Estimates, from a fitted model

ML-estimated thermal conductivity [W/mK]
V8GaCo2Se16 | 1.99
RbAlI3Br | 0.418
Mn4FeS5 | 2.37
KYbTi2O6 (Pm-3m, #221) | 3.71
KF3 | 1.35
SmCl0.9F0.1O | 2.49
Sr0.999Ce0.001F2.001 | 7.6
Ba3Bi2S4F4 | 1.12
LiCeTe2 | 1.23
TlSn2Cl5 | 0.51
Ru0.96Ir0.04S1.95 | 17.3
TiCo0.9Fe0.1P | 6.8
BeAl1.96Cr0.04O4 | 25.2
Zn0.08Cd0.92SiP2 | 10.9
MgCu2S2 | 1.39
Zn0.75Cd0.25SiAs2 | 5.5
SeHfSb | 6.7
YbMn2Bi2 | 2.92
Y4Mg26Sn9Ge7 | 2.38
KMg4As3 | 3.23
BeAl1.98Mn0.02O4 | 30.1
ZnSnAs1.27P0.73 | 2.97
Na3GaAs2 | 1.67
Ba3AsSb | 0.79